Values estimated by a neural network for real and hypothetical materials:

TiFeN (C2/m, #12), (201) slab; ML-r²SCAN; workfunction: 3.7 eV
amorphous Sn–Mg–In–O (22.8 at.% Sn, 10.1 at.% Mg, 4.5 at.% In and 62.5 at.% O); ML-r2SCAN+rVV10 (remark: a learned potential made the glass); energy of formation: -2.0 eV/atom
NbGa gate electrode on HfO₂; ML-r²SCAN (remark: a learned potential made the glass); work of separation with slabs frozen at the interface geometry: 1.3 J m⁻²
Pt3Sn(111) on NbB(111) (CrB structure); ML-r2SCAN+rVV10 (remark: this method failed a lab check); separation work: 3.8 J m⁻²
Ba₂Ag₆Si₅ (I4/mmm, #139); ML-r²SCAN; Drude plasma frequency: 4.1 eV
V₂Ru₂P (R3̄m, #166); ML-r²SCAN; resistivity ρ at 300 K: 27 μΩ·cm
CdPt gate electrode on ZrO₂; ML-r²SCAN (remark: a learned potential made the glass); work of separation with slabs frozen at the interface geometry: 1.1 J m⁻²
Ca0.5Pb0.5TiO3/Ba0.5Sr0.5Sn0.5Ti0.5O3 on SrHf0.5Ti0.5O3(001); an ML model of a dielectric-dependent hybrid with spin–orbit coupling (remark: this method failed a lab check); valence-band edge of Ca₀.₅Pb₀.₅TiO₃ above that of Ba₀.₅Sr₀.₅Sn₀.₅Ti₀.₅O₃: 1.5 eV
P-3m1 HfTe2(0001) on Cmc21 B2GeO5(100); ML-r2SCAN+rVV10 with HSE06 band edges (remark: this method failed a lab check); barrier height ΦBn: 1.3 eV
Ni5Zn2Ge (I4/mmm); ML-r²SCAN; G: 74 GPa
P-43m Cu3TaS4(110) on R-3c TeO3(0001); ML-r2SCAN+rVV10 (remark: this method failed a lab check); ideal work of separation (W_sep): 2.0 J m⁻²
La₄O₄P₂S (Amm2, #38); ML-r²SCAN; mh*: 0.9 m_e
Yb₄Y₂Zn₁₄Co₇ (P1, #1), (121) slab; ML-RPBE; *CO adsorption energy ΔE from RPBE: -1.5 eV
amorphous In31Se62S7; ML-r2SCAN+rVV10 (remark: a learned potential made the glass); energy of formation: -0.4 eV/atom
Au (110)–1L WSSe (Se side down) interface; ML-r2SCAN+rVV10; unrelaxed interfacial cleavage energy: 0.7 J m⁻²
Ag3ZnF5 (I4/mcm); ML-r²SCAN; me*: 0.4 m_e
amorphous Co52B14La15Fe19; ML-r²SCAN (remark: a learned potential made the glass); mass density (ρ): 7.5 g/cc
amorphous Ge35Si6Te52Se7; ML-r2SCAN+rVV10 (remark: a learned potential made the glass); energy of formation: 0.0 eV/atom
Sr₀.₈Si₀.₂O₁.₂ gate dielectric on GaSb; ML-r2SCAN with hybrid band edges (remark: a learned potential made the glass; this method failed a lab check); conduction-band edge of Sr₀.₈Si₀.₂O₁.₂ above that of GaSb: 1.9 eV
Li9Ag3PbS8 (C2/m), Ti on Pb's site; ML-HSE (remark: further charges may be stable); (0/-1) level relative to the valence band maximum: 1.3 eV
amorphous Si56Ca23Na11Mg10 oxide; ML-r2SCAN+rVV10 (remark: a learned potential made the glass); modulus of elasticity: 69 GPa
amorphous NiCoB (atomic ratio Ni:Co:B = 73:9:18); ML-r²SCAN (remark: a learned potential made the glass); mass density (ρ): 8.5 g/cc
PtAsSe (Pnna), As vacancy; ML-r2SCAN+rVV10 with HSE06 band edges (remark: further charges may be stable); (+1/0) level relative to the valence band maximum: 0.6 eV
amorphous Hf–Sr–O–N (24.2 at.% Hf, 16.2 at.% Sr, 49.5 at.% O and 10.1 at.% N); ML-r2SCAN+rVV10 (remark: a learned potential made the glass); mass density (ρ): 7.3 g/cc